# Predictions of a model fitted to DFT for materials that may not exist (not first-principles results)

When non-crystalline Ge–Si–Sb (13 at.% Ge, 53 at.% Si and 34 at.% Sb) is calculated with an ML model of a learned potential, the mass density (ρ) is 4.6 g/cc.

When C on O's site in CaH2P2O7 [C2/c] (in the growth that favours it most) is calculated with ML-r2SCAN with HSE06 band edges (remark: further charges may be stable), the formation energy (EF = Eg/2) is 5.1 eV.

When hexagonal Mn3Al2Ge (11-24) [P63/mmc, hexagonal] is calculated with ML-r2SCAN+rVV10, the surface energy is 1.6 J/m^2.

We ran ML-r²SCAN on CrMoN2 [P3m1] and found that its B0 is 282 GPa.

We ran ML-r2SCAN+rVV10 with HSE06 band edges on orthorhombic BaTiO3 (010)/MoSe2 (0001) and found that its valence band offset of the film with respect to the substrate is -1.8 eV.

We ran ML-r²SCAN on monoclinic BaCrBSe4 [P21/m, monoclinic] and found that its electron band mass is 1.2 m0.

When the In0.625Al0.375As0.4375P0.5625–Al0.5Ga0.5As0.125Sb0.875 heterointerface grown on GaAs0.4375Sb0.5625(001) is calculated with ML-HSE06 + spin-orbit coupling (remark: this method failed a lab check), the valence band offset of the first layer with respect to the second layer is -0.9 eV.

We ran ML-r²SCAN on the V_C[0] defect in tetragonal Hf4NbC4 [I4/m, tetragonal] (C-rich) and found that its defect formation energy is 2.0 eV.

We ran ML-r2SCAN+rVV10 on non-crystalline aluminum zirconium sodium oxide (Zr/(Al+Zr+Na) = 0.36, Na/(Al+Zr+Na) = 0.11) (remark: a learned potential made the glass) and found that its formation energy is -3.3 eV atom⁻¹.

When non-crystalline silicon lanthanum titanium strontium oxide (La/(Si+La+Ti+Sr) = 0.24, Ti/(Si+La+Ti+Sr) = 0.12, Sr/(Si+La+Ti+Sr) = 0.12) is calculated with ML-r2SCAN+rVV10 (remark: a learned potential made the glass), the mass density (ρ) is 3.9 g/cc.

When the (30-1) surface of RuAl2C2 [C2] is calculated with ML-r²SCAN, the vacuum work function is 4.5 eV.

We ran ML-r2SCAN+rVV10 on rhombohedral Sc4TeS2 (10-11) [R-3m, rhombohedral] and found that its surface energy is 1.0 J/m^2.

We ran ML-r2SCAN+rVV10 on amorphous C34B42Si24 at 2.527 g/cm³ (remark: a learned potential made the glass) and found that its tensile modulus is 261 GPa.

When Fe and Si on each other's sites in Fe2Si [Pnma] (charge: 0) is calculated with ML-r²SCAN, the site-exchange energy for two neighboring atoms is 1.2 eV.

When trigonal Ti6In2N [P-3m1, trigonal] is calculated with ML-OFR2, the predicted band-gap energy is 0.0 eV.

We ran ML-r²SCAN on orthorhombic Ca5MgScAg2Au2 [Cmce, orthorhombic] and found that its modulus of rigidity (G) is 17 GPa.

We ran ML-HSE06 + spin-orbit coupling on GaAs0.4375Sb0.5625/CdS0.8125Se0.1875 on InAs0.75P0.25(110) (remark: this method failed a lab check) and found that its valence band offset of the first layer with respect to the second layer is 1.7 eV.

When single-layer α-In2Se3 (tetrahedral In down) in contact with Sb (0001) is calculated with ML-r2SCAN+rVV10, the unrelaxed W_sep is 0.2 J/m^2.

When rhombohedral Au4InAs10 [R3m, rhombohedral] is calculated with ML-r²SCAN, the modulus of rigidity (G) is 25 GPa.

We ran ML-r2SCAN+rVV10 on non-crystalline Ti–Te–S (10 at.% Ti, 59 at.% Te and 31 at.% S) (remark: a learned potential made the glass) and found that its mass density (ρ) is 4.8 g/cc.

We ran an ML model of a dielectric-dependent hybrid + spin-orbit coupling on Ba0.5Ca0.5HfO3/Ba0.5Pb0.5Hf0.75Ti0.25O3 on SrHfO3(001) (remark: this method failed a lab check) and found that its conduction band offset of the second layer with respect to the first layer is -1.3 eV.

We ran an ML model of the study of adsorption in HSE06 (starting from r2SCAN's structures) on tetragonal Fe7Ta (110) [I4/mmm, tetragonal] and found that its Ead of H using HSE06 is -0.9 eV.

We ran ML-r2SCAN+rVV10 on non-crystalline silicon aluminum germanium oxide (Al/(Si+Al+Ge) = 0.3, Ge/(Si+Al+Ge) = 0.19) (remark: a learned potential made the glass) and found that its tensile modulus is 71 GPa.

We ran an ML model of a dielectric-dependent hybrid + spin-orbit coupling on the PbSnO3–YScO3 heterointerface grown on La0.5Y0.5Al0.25Sc0.75O3(001) (remark: this method failed a lab check) and found that its conduction band offset of the second layer with respect to the first layer is 3.1 eV.

When monoclinic CsNbO6 [C2/c, monoclinic] is calculated with ML-r2SCAN+rVV10, the modulus of rigidity (G) is 12 GPa.

We ran ML-r²SCAN on Na6LiF12 [I-42d] and found that its modulus of rigidity (G) is 16 GPa.

When amorphous Si50B21Y15Ti14 oxide is calculated with ML-r2SCAN with HSE06's shift (remark: a learned potential made the glass; this method failed a lab check), the predicted Tauc gap is 4.7 eV.

We ran ML-r²SCAN on cubic HoRu3C (221) [Pm-3m, cubic] and found that its vacuum work function is 4.1 eV.

When cubic V2MnHf3Ga2 [Pn-3m, cubic] is calculated with ML-r²SCAN, the intraband plasma frequency is 2.5 eV.

We ran ML-HSE06 on triclinic Mg3Al2Ge3As8 [P-1, triclinic] and found that its E_form is -0.4 eV atom⁻¹.

We ran ML-r²SCAN on the (10-10) surface of LaTiGe3 [P63/mmc] and found that its Ead of H using r²SCAN is -0.3 eV.

When cubic Mg7Ti7Ga2 [Fm-3m, cubic] is calculated with ML-r²SCAN, the intraband plasma frequency is 1.6 eV.